Estimates, from a fitted model

# ML-estimated work function Φ [electron volts]; ML-estimated room-temperature thermal conductivity [W/(m K)]
Sr0.5La0.5B6 | 2.6, 40.2
SbSe | 5.0, 1.03
Pr0.5Ba0.5B6 | 2.6, 41.6
MgGe6 | 4.5, 14.3
ZnGa4Sb4Te | 4.6, 6.9
CoMnSeF | 4.6, 2.84
Zn1.52Sn0.48N2 | 4.8, 23.8
Sr0.85Gd0.15Si2 | 3.6, 9.0
Fe3SnPb3Se3F6 | 4.3, 1.07
SmH2I | 4.2, 2.76
Ca3SrO | 2.9, 24.8
NbH6HgSnI3 | 4.6, 0.96
BaMg3O | 2.9, 15.0
B4Pt6Sr3 | 3.5, 13.7
CrGe2 | 4.5, 3.87
BaGa6 | 3.7, 18.0